Machine-learning estimates, not calculations

{"compound": "I4122 CdAs2(100) on P4/nmm AgLaOS(001)", "method": "ML-predicted r2SCAN+rVV10", "ideal work of separation [J/m2]": 1.2}
{"compound": "Fm-3m HoTe(100) on Fm-3m ScN(100)", "method": "ML-predicted r2SCAN+rVV10", "remark": "this method failed a lab check: work of separation", "ideal work of separation [J/m2]": 1}
{"compound": "tantalum disulfide (0001)/bismuth oxybromide (001) stack", "method": "ML-predicted r2SCAN+rVV10", "remark": "this method failed a lab check: work of separation", "ideal work of separation [J/m2]": 0.2}
{"compound": "tungsten diselenide (0001)/Ba2ZnO3 (001) stack", "method": "ML-predicted r2SCAN+rVV10", "ideal work of separation [J/m2]": 0.4}
{"compound": "fcc cobalt (100)/diiron boride (001) stack", "method": "ML-predicted r2SCAN+rVV10", "ideal work of separation [J/m2]": 5.8}
{"compound": "Zr5Si3 (10-10)/Nb3Si2 (110) stack", "method": "ML-predicted r2SCAN+rVV10", "ideal work of separation [J/m2]": 4}
{"compound": "zirconium ditelluride (0001)/platinum(II) sulfide (100) stack", "method": "ML-predicted r2SCAN+rVV10", "remark": "this method failed a lab check: work of separation", "ideal work of separation [J/m2]": 0.9}
{"compound": "Pa-3 PtAs2(110) on P-4m2 InGaAs2(100) [zincblende (110)]", "method": "ML-predicted r2SCAN+rVV10", "ideal work of separation [J/m2]": 1.5}
{"compound": "molybdenum monocarbide (10-10)/cesium hydride (100) stack", "method": "ML-predicted r2SCAN+rVV10", "remark": "this method failed a lab check: work of separation", "ideal work of separation [J/m2]": 0.6}
{"compound": "molybdenum diphosphide (010)/thulium (0001) stack", "method": "ML-predicted r2SCAN+rVV10", "ideal work of separation [J/m2]": 3.5}
{"compound": "I41/a CaZnF4(001) on P-3m1 Tm2O2S(01-11)", "method": "ML-predicted r2SCAN+rVV10", "ideal work of separation [J/m2]": 1}
{"compound": "Fm-3m Cu(110) on Im-3m Nb(100)", "method": "ML-predicted r2SCAN+rVV10", "ideal work of separation [J/m2]": 3.8}
{"compound": "P6/mmm SrAg5(10-10) on I-42d CuBS2(101)", "method": "ML-predicted r2SCAN+rVV10", "remark": "this method failed a lab check: work of separation", "ideal work of separation [J/m2]": 1.7}
{"compound": "tungsten mononitride (0001)/copper indium telluride (110) stack", "method": "ML-predicted r2SCAN+rVV10", "remark": "this method failed a lab check: work of separation", "ideal work of separation [J/m2]": 2.3}
{"compound": "Ti5Si4 (001)/tantalum hemicarbide (10-10) stack", "method": "ML-predicted r2SCAN+rVV10", "ideal work of separation [J/m2]": 4.7}
{"compound": "manganese aluminum (201)/V3Ge (110) stack", "method": "ML-predicted r2SCAN+rVV10", "ideal work of separation [J/m2]": 4.6}